Properties predicted by machine learning for real and hypothetical materials (not simulated directly).

ML-r²SCAN run on monoclinic Tb4Ni29La5 (C2/m) (remark: 4f moments left out) finished: magnetisation = 0.122 T
ML-r²SCAN run on tetragonal V7O8 (I-42m) finished: magnetisation = 0.002 T
ML-r2SCAN+U run on rhombohedral Ba4Fe3CuO12 (R3m) finished: magnetisation = 0.428 T
ML-r²SCAN run on monoclinic Na9Ca2Cr2Co6Sb3O24 (C2/m) finished: magnetisation = 0.008 T
ML-r²SCAN run on Pd4NiAg (Fddd) finished: magnetisation = 0.267 T
ML-r²SCAN run on monoclinic Pd8Cu2Bi (C2/m) finished: magnetisation = 0.042 T
ML-r²SCAN run on monoclinic PuHf2O6 (C2/m) finished: magnetisation = 0.383 T
ML-r²SCAN run on hexagonal MnRuIn (P-62m) finished: magnetisation = 0.003 T